These calculated values have been blurred a little, so none is exact

Formula; Case; Theory; Fixed-charge binding energy for Cl_O(+1) + S_O(0) → Cl_O–S_O(+1) [eV]
β-Ga2O3; S substituting for O and Cl on the O sublattice side by side; approximate HSE06; -0.15